CdMgAl₄S₈ (#81); ML-r2SCAN+rVV10; volume 22.0 A^3/atom
SrY₄Si₅O₁₇ (#11); ML-hybrid DFT (HSE06); volume 13.4 A^3/atom